Surrogate-model predictions

Task: estimate the surrogate r²SCAN+rVV10 result for Fm-3m PrN(100) on Pnma SrCO3(101).
Answer: interface separation energy 0.61 J/m²

Task: estimate the surrogate r²SCAN+rVV10 result for NiSi2(110) [Fm-3m] on top of CaNb2O6(100) [Pbcn] (remark: this method failed a lab check: work of separation).
Answer: interface separation energy 0.46 J/m²

Q: What does surrogate r²SCAN+rVV10 give for PtSe2(0001) [P-3m1] on top of NiSb(0001) [P63/mmc]?
A: The interface separation energy is 2.08 J/m².

Q: What does surrogate r²SCAN+rVV10 give for P63/m Ti3Se4(10-10) on Pm-3m TiRu(110)?
A: The interface separation energy is 2.13 J/m².

Task: estimate the surrogate r²SCAN+rVV10 result for W(100) [Pm-3n] on top of HfB12(100) [Fm-3m].
Answer: interface separation energy 7.26 J/m²

Q: What does surrogate r²SCAN+rVV10 give for MgB2(10-10) [P6/mmm] on top of RuB2(100) [Pmmn]?
A: The interface separation energy is 3.65 J/m².

Q: What does surrogate r²SCAN+rVV10 give for Im-3m Nb(110) on P63/mmc Li3P(10-10) (remark: this method failed a lab check: work of separation)?
A: The interface separation energy is 1.34 J/m².

Task: estimate the surrogate r²SCAN+rVV10 result for ZrTe3(001) [P21/m] on top of ErAs(100) [Fm-3m].
Answer: interface separation energy 0.63 J/m²

Q: What does surrogate r²SCAN+rVV10 give for Pt2Si(101) [I4/mmm] on top of InSe(0001) [R3m] (remark: this method failed a lab check: work of separation)?
A: The interface separation energy is 0.97 J/m².

Task: estimate the surrogate r²SCAN+rVV10 result for Gd2BiO2(101) [I4/mmm] on top of MoSi2(101) [I4/mmm].
Answer: interface separation energy 1.71 J/m²

Task: estimate the surrogate r²SCAN+rVV10 result for Na(100) [Im-3m] on top of CsAgO(110) [I4/m] (remark: this method failed a lab check: work of separation).
Answer: interface separation energy 0.48 J/m²

Q: What does surrogate r²SCAN+rVV10 give for I41md NbAs(101) on P-6m2 MoP(10-10)?
A: The interface separation energy is 2.37 J/m².

Task: estimate the surrogate r²SCAN+rVV10 result for CuAu3(100) [Pm-3m] on top of ZnSnP2(100) [I-42d] (remark: this method failed a lab check: work of separation).
Answer: interface separation energy 1.88 J/m²

Q: What does surrogate r²SCAN+rVV10 give for VN(100) [Fm-3m] on top of Ca2SnO4(111) [Pbam] (remark: this method failed a lab check: work of separation)?
A: The interface separation energy is 1.34 J/m².

Q: What does surrogate r²SCAN+rVV10 give for LuIr2(111) [Fd-3m] on top of Sr3P2O8(0001) [R-3m] (remark: this method failed a lab check: work of separation)?
A: The interface separation energy is 1.95 J/m².

Task: estimate the surrogate r²SCAN+rVV10 result for CaAg(111) [Cmcm] on top of Mo2C(111) [Pbcn].
Answer: interface separation energy 2.44 J/m²